Estimates for ideal, clean interfaces

Calculations on P63/mcm Zr5Al3C(10-10) on Im-3m Na(100) with estimated r2SCAN+rVV10 yield a work of separation W_sep of 1.18 J/m^2.
Calculations on trigonal ZrS2(0001) on a tetragonal MgF2(110) substrate with estimated r2SCAN+rVV10 yield a work of separation W_sep of 0.24 J/m^2.
Calculations on tetragonal AlInP2(112) [zincblende (110)] on a tetragonal Ba2CaWO6(112) substrate with estimated r2SCAN+rVV10 yield a work of separation W_sep of 1.3 J/m^2.
With estimated r2SCAN+rVV10, we obtain for bcc Ta(110) on a rhombohedral KSmS2(0001) substrate (remark: this method failed a lab check: work of separation) a work of separation W_sep of 0.3 J/m^2.
Calculations on monoclinic CuAl(10-1) on a fcc Al(100) substrate with estimated r2SCAN+rVV10 yield a work of separation W_sep of 2.15 J/m^2.
Calculations on I4/m Ti5Se4(100) on I4/mmm NbPd3(001) with estimated r2SCAN+rVV10 yield a work of separation W_sep of 1.87 J/m^2.
Calculations on cubic BAs(110) on a trirutile MgTa2O6(101) substrate with estimated r2SCAN+rVV10 yield a work of separation W_sep of 1.08 J/m^2.
With estimated r2SCAN+rVV10, we obtain for A15 Nb3Au(110) on a CsCl-type YbIn(110) substrate a work of separation W_sep of 3.04 J/m^2.
Calculations on trigonal V6C5(0001) on a B2 TiRe(100) substrate with estimated r2SCAN+rVV10 yield a work of separation W_sep of 6.32 J/m^2.
With estimated r2SCAN+rVV10, we obtain for hcp Lu(10-11) on a zircon-type GdVO4(100) substrate (remark: this method failed a lab check: work of separation) a work of separation W_sep of 2.91 J/m^2.
Calculations on cubic Ar(111) on an orthorhombic Ag2SO4(001) substrate with estimated r2SCAN+rVV10 yield a work of separation W_sep of 0.16 J/m^2.
With estimated r2SCAN+rVV10, we obtain for Pbcn W2C(010) on C2/c CaAl4O7(100) (remark: this method failed a lab check: work of separation) a work of separation W_sep of 1.69 J/m^2.
With estimated r2SCAN+rVV10, we obtain for cubic SrTl(100) on a bcc Nb(110) substrate a work of separation W_sep of 2.32 J/m^2.
Calculations on perovskite NdScO3(001) on a cubic MgAl2O4(110) substrate with estimated r2SCAN+rVV10 yield a work of separation W_sep of 2.8 J/m^2.
Calculations on L10 MnPt(110) on a tetragonal Ti3Ge(110) substrate with estimated r2SCAN+rVV10 yield a work of separation W_sep of 3.48 J/m^2.
With estimated r2SCAN+rVV10, we obtain for fcc Al(110) on an orthorhombic LaInO3(110) substrate (remark: this method failed a lab check: work of separation) a work of separation W_sep of 1.68 J/m^2.
Calculations on cubic TiIr3(100) on a rutile RuO2(110) substrate with estimated r2SCAN+rVV10 yield a work of separation W_sep of 3.89 J/m^2.
Calculations on tetragonal ZrAl3(101) on a hexagonal Ti2InN(0001) substrate with estimated r2SCAN+rVV10 yield a work of separation W_sep of 3.69 J/m^2.
Calculations on Cmcm Hf3AlN(001) on R-3 CaSnF6(01-12) with estimated r2SCAN+rVV10 (remark: this method failed a lab check: work of separation) yield a work of separation W_sep of 3.45 J/m^2.
With estimated r2SCAN+rVV10, we obtain for rhombohedral Bi(0001) on a cubic RuAl(100) substrate a work of separation W_sep of 2.79 J/m^2.
With estimated r2SCAN+rVV10, we obtain for P4/mmm NbRu(110) on P42/mnm SnO2(110) (remark: this method failed a lab check: work of separation) a work of separation W_sep of 3.11 J/m^2.
Calculations on bcc Ta(110) on a β-YSF(10-10) substrate with estimated r2SCAN+rVV10 (remark: this method failed a lab check: work of separation) yield a work of separation W_sep of 1.45 J/m^2.
With estimated r2SCAN+rVV10, we obtain for CsCl-type YbIn(110) on a TiO2(101) [I41/amd] substrate (remark: this method failed a lab check: work of separation) a work of separation W_sep of 1.77 J/m^2.
With estimated r2SCAN+rVV10, we obtain for antiperovskite Ti3AlN(110) on a hexagonal Ru(0001) substrate a work of separation W_sep of 5.12 J/m^2.
Calculations on L12 CuAu3(111) on an orthorhombic SrZnO2(100) substrate with estimated r2SCAN+rVV10 (remark: this method failed a lab check: work of separation) yield a work of separation W_sep of 0.84 J/m^2.
Calculations on trigonal CaZn2As2(10-11) on a trigonal Nd2O2Se(01-11) substrate with estimated r2SCAN+rVV10 yield a work of separation W_sep of 1.05 J/m^2.
Calculations on P-3m1 SrMg2As2(0001) on Ibam SiS2(010) with estimated r2SCAN+rVV10 yield a work of separation W_sep of 0.28 J/m^2.
Calculations on cubic K2Se(110) on a cubic MgS(100) substrate with estimated r2SCAN+rVV10 yield a work of separation W_sep of 0.45 J/m^2.
Calculations on rhombohedral RbTbSe2(10-11) on a tetragonal AgAlS2(110) substrate with estimated r2SCAN+rVV10 yield a work of separation W_sep of 0.4 J/m^2.
Calculations on orthorhombic CsS(011) on a rhombohedral Al6Ge5(10-11) substrate with estimated r2SCAN+rVV10 yield a work of separation W_sep of 0.52 J/m^2.
With estimated r2SCAN+rVV10, we obtain for P63/mmc MoSe2(0001) on R-3m TlSbTe2(0001) a work of separation W_sep of 0.27 J/m^2.
Calculations on tetragonal AgAuF4(100) on a tetragonal BaMoO4(001) substrate with estimated r2SCAN+rVV10 yield a work of separation W_sep of 0.57 J/m^2.